| compound | method | unrelaxed work of adhesion [J/m^2] |
|---|---|---|
| monolayer α-In2Se3 (tetrahedral In down) on TiN(100) | ML-r²SCAN+rVV10 | 0.57 |